Output of a DFT surrogate for materials that may not exist (not simulated directly)

With ML-r2SCAN, we obtain for PtGa2S4 (No. 82) (calculated at 300 K) a κ_lat without phonon-isotope scattering of 9 W/m-K.